cubic YPd<sub>3</sub>(110) deposited on tetragonal SnF<sub>4</sub>(001) by ML-r²SCAN+rVV10 with HSE06 band edges (remark: this method failed a lab check) → E<sub>c</sub> − E<sub>F</sub> at the interface 0.00 eV
hexagonal Ti(10-11) deposited on cubic Cs<sub>2</sub>ZrCl<sub>6</sub>(100) by ML-r²SCAN+rVV10 with HSE06 band edges (remark: this method failed a lab check) → E<sub>c</sub> − E<sub>F</sub> at the interface 0.64 eV
Fm-3m Pd(100) on P21/m Zn3Mo2O9(001) by ML-r²SCAN+rVV10 with HSE06 band edges (remark: this method failed a lab check) → E<sub>c</sub> − E<sub>F</sub> at the interface 1.90 eV
tetragonal Pt<sub>2</sub>Si(112) deposited on cubic AlSb(110) by ML-r²SCAN+rVV10 with HSE06 band edges (remark: this method failed a lab check) → E<sub>c</sub> − E<sub>F</sub> at the interface 0.89 eV
cubic Ag(111) deposited on cubic Gd<sub>2</sub>O<sub>3</sub>(110) by ML-r²SCAN+rVV10 with HSE06 band edges (remark: this method failed a lab check; 4f levels left out) → E<sub>c</sub> − E<sub>F</sub> at the interface 2.47 eV
Fm-3m Al(100) on Fm-3m KF(100) by ML-r²SCAN+rVV10 with HSE06 band edges (remark: this method failed a lab check) → E<sub>c</sub> − E<sub>F</sub> at the interface 2.79 eV
cubic V(100) deposited on orthorhombic BaSiO<sub>3</sub>(001) by ML-r²SCAN+rVV10 with HSE06 band edges (remark: this method failed a lab check) → E<sub>c</sub> − E<sub>F</sub> at the interface 0.86 eV
orthorhombic CoB(001) deposited on cubic KBr(110) by ML-r²SCAN+rVV10 with HSE06 band edges (remark: this method failed a lab check) → E<sub>c</sub> − E<sub>F</sub> at the interface 2.22 eV
cubic Ti<sub>3</sub>InN(111) deposited on trigonal SrMg<sub>2</sub>As<sub>2</sub>(0001), coincidence cell 4 by ML-r²SCAN+rVV10 with HSE06 band edges (remark: this method failed a lab check) → E<sub>c</sub> − E<sub>F</sub> at the interface 0.44 eV
orthorhombic TaB(111) deposited on rhombohedral CuAlO<sub>2</sub>(01-12) by ML-r²SCAN+rVV10 with HSE06 band edges (remark: this method failed a lab check) → E<sub>c</sub> − E<sub>F</sub> at the interface 1.53 eV
P-421c Pd4Se(001) on P-43m Cu3VSe4(100) by ML-r²SCAN+rVV10 with HSE06 band edges (remark: this method failed a lab check) → E<sub>c</sub> − E<sub>F</sub> at the interface 0.72 eV
cubic InTe(100) deposited on rhombohedral NaErS<sub>2</sub>(10-14) by ML-r²SCAN+rVV10 with HSE06 band edges (remark: this method failed a lab check; 4f levels left out) → E<sub>c</sub> − E<sub>F</sub> at the interface 1.36 eV
trigonal Ta<sub>2</sub>C(0001) deposited on cubic CaO(100), coincidence cell 2 by ML-r²SCAN+rVV10 with HSE06 band edges (remark: this method failed a lab check) → E<sub>c</sub> − E<sub>F</sub> at the interface 1.36 eV
I41/amd Sn(100) on I-42d AgAlS2(101) by ML-r²SCAN+rVV10 with HSE06 band edges (remark: this method failed a lab check) → E<sub>c</sub> − E<sub>F</sub> at the interface 1.56 eV
hexagonal LaCu<sub>2</sub>(10-11) deposited on trigonal BaMg<sub>2</sub>P<sub>2</sub>(10-11) by ML-r²SCAN+rVV10 with HSE06 band edges (remark: this method failed a lab check) → E<sub>c</sub> − E<sub>F</sub> at the interface 0.15 eV
hexagonal TiB<sub>2</sub>(10-12) deposited on orthorhombic Mg<sub>2</sub>SiO<sub>4</sub>(010) by ML-r²SCAN+rVV10 with HSE06 band edges (remark: this method failed a lab check) → E<sub>c</sub> − E<sub>F</sub> at the interface 2.01 eV
Fm-3m Al(100) on Fd-3m Sn(110) by ML-r²SCAN+rVV10 with HSE06 band edges (remark: this method failed a lab check) → E<sub>c</sub> − E<sub>F</sub> at the interface 0.14 eV
hexagonal Ti<sub>5</sub>Si<sub>3</sub>(10-10) deposited on orthorhombic Sc<sub>2</sub>Te<sub>3</sub>(001) by ML-r²SCAN+rVV10 with HSE06 band edges (remark: this method failed a lab check) → E<sub>c</sub> − E<sub>F</sub> at the interface 0.13 eV
tetragonal TaO<sub>2</sub>(100) deposited on cubic GaP(100) by ML-r²SCAN+rVV10 with HSE06 band edges (remark: this method failed a lab check) → E<sub>c</sub> − E<sub>F</sub> at the interface 1.32 eV
cubic HfN(100) deposited on cubic Si(110), coincidence cell 4 by ML-r²SCAN+rVV10 with HSE06 band edges (remark: this method failed a lab check) → E<sub>c</sub> − E<sub>F</sub> at the interface 0.91 eV
tetragonal SrNb<sub>4</sub>O<sub>6</sub>(001) deposited on cubic CsPbCl<sub>3</sub>(100) by ML-r²SCAN+rVV10 with HSE06 band edges (remark: this method failed a lab check) → E<sub>c</sub> − E<sub>F</sub> at the interface -0.05 eV
cubic TiW(111) [bcc (111)] deposited on rhombohedral Ba<sub>3</sub>P<sub>2</sub>O<sub>8</sub>(0001) by ML-r²SCAN+rVV10 with HSE06 band edges (remark: this method failed a lab check) → E<sub>c</sub> − E<sub>F</sub> at the interface 2.05 eV
cubic TaN(100) deposited on orthorhombic SrTa<sub>2</sub>O<sub>6</sub>(100) by ML-r²SCAN+rVV10 with HSE06 band edges (remark: this method failed a lab check) → E<sub>c</sub> − E<sub>F</sub> at the interface 0.16 eV
P4/mmm NbIr(110) on Fm-3m Li2Te(110) by ML-r²SCAN+rVV10 with HSE06 band edges (remark: this method failed a lab check) → E<sub>c</sub> − E<sub>F</sub> at the interface 0.92 eV
tetragonal FePt(001) deposited on tetragonal Sm<sub>2</sub>O<sub>2</sub>Te(101), coincidence cell 3 by ML-r²SCAN+rVV10 with HSE06 band edges (remark: this method failed a lab check; 4f levels left out) → E<sub>c</sub> − E<sub>F</sub> at the interface 0.78 eV
hexagonal AuSn(0001) deposited on monoclinic Ag<sub>2</sub>SiS<sub>3</sub>(001) by ML-r²SCAN+rVV10 with HSE06 band edges (remark: this method failed a lab check) → E<sub>c</sub> − E<sub>F</sub> at the interface 1.17 eV
Fd-3m MgCu2(111) on P4/nmm SmSF(001) by ML-r²SCAN+rVV10 with HSE06 band edges (remark: this method failed a lab check; 4f levels left out) → E<sub>c</sub> − E<sub>F</sub> at the interface -0.26 eV
cubic HfRu(110) deposited on tetragonal MgF<sub>2</sub>(110) by ML-r²SCAN+rVV10 with HSE06 band edges (remark: this method failed a lab check) → E<sub>c</sub> − E<sub>F</sub> at the interface 2.50 eV
Ta<sub>2</sub>GaN(0001) [P6<sub>3</sub>/mmc] deposited on hexagonal GaN(0001)A, coincidence cell 2 by ML-r²SCAN+rVV10 with HSE06 band edges (remark: this method failed a lab check) → E<sub>c</sub> − E<sub>F</sub> at the interface 1.25 eV
Fm-3m Al(110) on P42/mnm MgF2(110) by ML-r²SCAN+rVV10 with HSE06 band edges (remark: this method failed a lab check) → E<sub>c</sub> − E<sub>F</sub> at the interface 2.15 eV
hexagonal Mo<sub>2</sub>GaC(0001) deposited on hexagonal GaS(0001) by ML-r²SCAN+rVV10 with HSE06 band edges (remark: this method failed a lab check) → E<sub>c</sub> − E<sub>F</sub> at the interface 0.89 eV
trigonal Sc<sub>2</sub>C(0001) deposited on cubic BP(110) by ML-r²SCAN+rVV10 with HSE06 band edges (remark: this method failed a lab check) → E<sub>c</sub> − E<sub>F</sub> at the interface 1.25 eV